These calculated values have been blurred a little, so none is exact

{"compound": "polar orthorhombic HfO2", "system": "substitutional Y on the Hf sublattice beside C on the O site", "method": "approximate HSE06", "remark": "the host may rearrange around C_O–Y_Hf(+5); C_O–Y_Hf(+5) may not be converged; the host may rearrange around C_O–Y_Hf(+3)", "+5/+3 ionization level above the VBM [eV]": 3.01}
{"compound": "wurtzite GaN", "system": "complex of one Cd atom in place of a host Ga atom and Mn substituting for Ga at nearest-neighbour separation", "method": "approximate HSE06", "energy released by the reaction Cd_Ga(-1) + Mn_Ga(+1) → Cd_Ga–Mn_Ga(0) [eV]": 1.08}
{"compound": "4H-SiC", "system": "O on C's site next to O on C's site", "method": "approximate HSE06", "binding energy at E_F = the conduction band's bottom [eV]": 1.27}
{"compound": "Si-I", "system": "interstitial H adjacent to the C interstitial", "method": "approximate HSE06", "location of ε(+1/0) above the valence band edge [eV]": 0.49}